Values estimated by a neural network for real and hypothetical materials:

Within ML-r2SCAN, La₈PtGa₂ (space group C2/m, no. 12) is found to have an elastic anisotropy (universal index) of 1.26. Within ML-r2SCAN, Ac3Ta2Cr4Ir2N4 (space group P2/m) is found to have an elastic anisotropy (universal index) of 0.29. Fe3Se (space group P4/nmm) was studied in ML-r2SCAN, where its elastic anisotropy (universal index) equals 2.84. Within ML-r2SCAN, Mg₃Pd₂Si₄ (space group C2/m, no. 12) is found to have an elastic anisotropy (universal index) of 1.95. Within ML-r2SCAN, Y3V2Mg (space group P4/mmm) is found to have an elastic anisotropy (universal index) of 0.68. ZnSrMnSe₃ (space group Pnma, no. 62) was studied in ML-r2SCAN+rVV10, where its elastic anisotropy (universal index) equals 0.31. HfTi₅PdRu₃ (space group Pm, no. 6) was studied in ML-r2SCAN, where its elastic anisotropy (universal index) equals 0.248. La₂Ru₅Ge₄ (space group Fmmm, no. 69) was studied in ML-r2SCAN, where its elastic anisotropy (universal index) equals 0.182. Within ML-r2SCAN, Y₁₂TiSi₂P₃Se₆ (space group P4/mmm, no. 123) is found to have an elastic anisotropy (universal index) of 0.52. Within ML-r2SCAN, Rb₃NaZr₄O₁₀ (space group P3̄, no. 147) is found to have an elastic anisotropy (universal index) of 1.64. Within ML-r2SCAN, Sm₂MgIr₂ (space group Immm, no. 71) is found to have an elastic anisotropy (universal index) of 0.59. CaNbSi₂PdAu₆ (space group P4/mmm, no. 123) was studied in ML-r2SCAN, where its elastic anisotropy (universal index) equals 1.77. Within ML-r2SCAN+rVV10, Ba₂YSe₃ (space group C2/m, no. 12) is found to have an elastic anisotropy (universal index) of 1.49. SrBiSe₃ (space group P1, no. 1) was studied in ML-r2SCAN+rVV10, where its elastic anisotropy (universal index) equals 1.49. Sr2Zn17 (space group R-3m) was studied in ML-r2SCAN, where its elastic anisotropy (universal index) equals 0.075. Ba₃Sr₉Ca₄Sn₂ (space group P6₃/mmc, no. 194) was studied in ML-r2SCAN, where its elastic anisotropy (universal index) equals 0.51. Within ML-r2SCAN+rVV10, Ba3Zn2Sb2As2 (space group C2/m) is found to have an elastic anisotropy (universal index) of 0.41. Within ML-r2SCAN, Ca2La2InCu2Ir3 (space group Immm) is found to have an elastic anisotropy (universal index) of 0.50. Within ML-r2SCAN, Ca₄HoAlSnIr₂ (space group I4̄2m, no. 121) is found to have an elastic anisotropy (universal index) of 0.60. PdPt₉Sn₂ (space group P4/mmm, no. 123) was studied in ML-r2SCAN, where its elastic anisotropy (universal index) equals 0.38. Within ML-r2SCAN, Ag3ZnAl3 (space group R3m) is found to have an elastic anisotropy (universal index) of 2.28. Within ML-r2SCAN, Mn₂Ga₇SiNi (space group P1, no. 1) is found to have an elastic anisotropy (universal index) of 0.49. YRuRhCd (space group Pmmm) was studied in ML-r2SCAN, where its elastic anisotropy (universal index) equals 0.44. NiRh₃Al₄ (space group P4/mmm, no. 123) was studied in ML-r2SCAN, where its elastic anisotropy (universal index) equals 0.36. TaMoS (space group P4/nmm) was studied in ML-r2SCAN, where its elastic anisotropy (universal index) equals 3.1. Ag₂GaCrO₄ (space group P3̄m1, no. 164) was studied in ML-r2SCAN+U, where its elastic anisotropy (universal index) equals 6.3. Within ML-r2SCAN+rVV10, Gd₂PtTe₆ (space group P3̄1m, no. 162) is found to have an elastic anisotropy (universal index) of 2.32. Within ML-r2SCAN+rVV10, Y₄SbTeSe₂ (space group P2/m, no. 10) is found to have an elastic anisotropy (universal index) of 1.84. NbRh₂ (space group Pnma, no. 62) was studied in ML-r2SCAN, where its elastic anisotropy (universal index) equals 0.48. Ba₂La₂YAl₆ (space group P6̄m2, no. 187) was studied in ML-r2SCAN, where its elastic anisotropy (universal index) equals 0.220. Sc₅O₅S₂ (space group C2/m, no. 12) was studied in ML-r2SCAN, where its elastic anisotropy (universal index) equals 0.41. Within ML-r2SCAN, Al₅Si₃N₉ (space group Cmce, no. 64) is found to have an elastic anisotropy (universal index) of 0.241.